monoclinic Sr₂PuO₄ in C2/m by ML-r²SCAN+U → energy of formation -3.3 eV per atom
amorphous 71TiO₂-29Sc₂O₃ (mol%) by ML-r²SCAN (remark: a learned potential made the glass) → static dielectric constant 26
orthorhombic Co₃F₄ in Pnma by ML-r²SCAN → energy of formation -1.8 eV per atom
Y(0001) coating on YF₃(111) by ML-r²SCAN+rVV10 with HSE06 band edges → electron barrier 2.6 eV
monoclinic Nb₂SF₈ in P2/c by ML-r²SCAN+rVV10 → estimated band gap 2.6 eV
tetragonal Ba₅InZn₂ in I4/mcm by ML-r²SCAN+rVV10 → estimated band gap 0.0 eV
β-Al₀.₂₅In₀.₂₅Ga₁.₅O₃/β-AlIn₀.₂₅Ga₀.₇₅O₃ heterojunction, (010) orientation, at the in-plane lattice constant of β-Ga₂O₃ by an ML model of a dielectric-dependent hybrid + spin-orbit coupling (remark: this method failed a lab check) → electron barrier from the first layer into the second 0.6 eV
orthorhombic PdGe₃ in Cmce, Pd_Ge + Ge_Pd antisite pair, charge: 0 by ML-r²SCAN → energy to exchange two nearby atoms 1.2 eV
amorphous Si29S50As21 by ML-r²SCAN+rVV10 (remark: a learned potential made the glass) → formation energy -0.4 eV/atom
BiAsSe3 in R-3 by ML-HSEsol → static permittivity 38
Gd3SbO7 in Cmcm, Gd migration by the vacancy mechanism, charge: 3, path: the easiest by ML-HSE06 on a learned potential's paths → migration barrier 2.5 eV
Ir₂Si/AlGaN₂(101̄0) interface by ML-r²SCAN with HSE06 band edges (remark: this method failed a lab check) → electron barrier 1.8 eV